Surrogate-model predictions for possibly hypothetical materials.

[ML-r2SCAN+rVV10 with HSE06 band edges] P-6m2 WN(10-10) on Fm-3m PbPo(111) (remark: this method failed a lab check): electron barrier = 0.3 eV
[ML-r2SCAN+rVV10 with HSE06 band edges] Nb(110) [Im-3m]/BAs(111)A [F-43m] interface, fit 3 (remark: this method failed a lab check): electron barrier = 1.0 eV
[ML-r2SCAN+rVV10 with HSE06 band edges] I4/mcm Nb5Ge3(110) on Pnma CaTiO3(100) (remark: this method failed a lab check): electron barrier = 0.2 eV
[ML-r2SCAN+rVV10 with HSE06 band edges] PtGe2(101) [Pnnm]/HfZrO4(001) [P21] [ferroelectric hafnia (100)] interface (remark: this method failed a lab check): electron barrier = 1.6 eV
[ML-r2SCAN+rVV10 with HSE06 band edges] NbP(103) [I41md]/SnO2(101) [P42/mnm] interface (remark: this method failed a lab check): electron barrier = -0.1 eV
[ML-r2SCAN+rVV10 with HSE06 band edges] Co2MnSi(111) [Fm-3m]/C(100) [Fd-3m] interface, fit 4 (remark: this method failed a lab check): electron barrier = 4.3 eV
[ML-r2SCAN+rVV10 with HSE06 band edges] P42/mnm RuO2(100) on R-3m RbTbS2(0001) (remark: this method failed a lab check; 4f levels left out): electron barrier = 3.0 eV
[ML-r2SCAN+rVV10 with HSE06 band edges] ThNi2(10-10) [P6/mmm]/Si3N4(0001) [P63/m] interface (remark: this method failed a lab check): electron barrier = 4.0 eV
[ML-r2SCAN+rVV10 with HSE06 band edges] Ta(110) [Im-3m]/La4O4Se3(100) [Amm2] interface (remark: this method failed a lab check): electron barrier = 0.5 eV
[ML-r2SCAN+rVV10 with HSE06 band edges] Li(100) [Im-3m]/MgAs4(100) [P41212] interface (remark: this method failed a lab check): electron barrier = 0.6 eV
[ML-r2SCAN+rVV10 with HSE06 band edges] Pt6Si5(001) [P21/m]/Pb2O3(10-1) [P21/c] interface (remark: this method failed a lab check): electron barrier = 0.4 eV
[ML-r2SCAN+rVV10 with HSE06 band edges] Pd(100) [Fm-3m]/As2O5(100) [P212121] interface (remark: this method failed a lab check): electron barrier = 0.3 eV
[ML-r2SCAN+rVV10 with HSE06 band edges] ScSb(100) [Fm-3m]/CaS(100) [Fm-3m] interface (remark: this method failed a lab check): electron barrier = 1.2 eV
[ML-r2SCAN+rVV10 with HSE06 band edges] HfSiS(001) [P4/nmm]/CrN(100) [Fm-3m] interface (remark: this method failed a lab check): electron barrier = 0.8 eV
[ML-r2SCAN+rVV10 with HSE06 band edges] SrNbO3(010) [Pnma]/Si3N4(10-10) [P63/m] interface (remark: this method failed a lab check): electron barrier = 2.9 eV
[ML-r2SCAN+rVV10 with HSE06 band edges] Mo(110) [Im-3m]/CaF2(111) [Fm-3m] interface (remark: this method failed a lab check): electron barrier = 3.1 eV
[ML-r2SCAN+rVV10 with HSE06 band edges] P63/mmc Cr2AlC(0001) on Pna21 MgSiN2(100) (remark: this method failed a lab check): electron barrier = 2.8 eV
[ML-r2SCAN+rVV10 with HSE06 band edges] V(110) [Im-3m]/Ca3Ti2O7(100) [Cmc21] interface (remark: this method failed a lab check): electron barrier = 0.1 eV
[ML-r2SCAN+rVV10 with HSE06 band edges] Hf(10-11) [P63/mmc]/SrTiO3(100) [Pm-3m] interface (remark: this method failed a lab check): electron barrier = 0.1 eV
[ML-r2SCAN+rVV10 with HSE06 band edges] Hf2Si(001) [I4/mcm]/CsHgF3(110) [Pm-3m] interface (remark: this method failed a lab check): electron barrier = -0.1 eV
[ML-r2SCAN+rVV10 with HSE06 band edges] Sn(110) [I41/amd]/SrCO3(100) [Pnma] interface (remark: this method failed a lab check): electron barrier = 3.0 eV
[ML-r2SCAN+rVV10 with HSE06 band edges] P6222 NbGe2(10-10) on F-43m GaAs(111)A, fit 4 (remark: this method failed a lab check): electron barrier = 0.8 eV
[ML-r2SCAN+rVV10 with HSE06 band edges] Pd(111) [Fm-3m]/BaAgSb(10-10) [P63/mmc] interface (remark: this method failed a lab check): electron barrier = 0.6 eV
[ML-r2SCAN+rVV10 with HSE06 band edges] Pt3Si(110) [C2/m]/Ar(110) [Fm-3m] interface (remark: this method failed a lab check): electron barrier = 4.4 eV
[ML-r2SCAN+rVV10 with HSE06 band edges] Mg(10-10) [P63/mmc]/Tl2PtCl6(110) [Fm-3m] interface (remark: this method failed a lab check): electron barrier = 0.2 eV
[ML-r2SCAN+rVV10 with HSE06 band edges] ScPd3(110) [Pm-3m]/GeO2(110) [P42/mnm] interface (remark: this method failed a lab check): electron barrier = 0.4 eV
[ML-r2SCAN+rVV10 with HSE06 band edges] YAg(110) [Pm-3m]/Sn2S3(001) [Pnma] interface (remark: this method failed a lab check): electron barrier = 0.4 eV
[ML-r2SCAN+rVV10 with HSE06 band edges] Ti5Se4(100) [I4/m]/MgGeO3(110) [C2/c] interface, fit 2 (remark: this method failed a lab check): electron barrier = 0.2 eV
[ML-r2SCAN+rVV10 with HSE06 band edges] TiAl(110) [P4/mmm]/Ba5Ta4O15(0001) [P-3m1] interface (remark: this method failed a lab check): electron barrier = 0.4 eV
[ML-r2SCAN+rVV10 with HSE06 band edges] Pm-3m NdZn(111) on Fm-3m SrCl2(111) (remark: this method failed a lab check; 4f levels left out): electron barrier = 1.5 eV
[ML-r2SCAN+rVV10 with HSE06 band edges] V3Sn(110) [Pm-3n]/MgPdF6(01-12) [R-3] interface (remark: this method failed a lab check): electron barrier = 0.9 eV
[ML-r2SCAN+rVV10 with HSE06 band edges] P6/mmm VB2(10-11) on P-1 HfZrO4(101) [baddeleyite (-101)] (remark: this method failed a lab check): electron barrier = 1.7 eV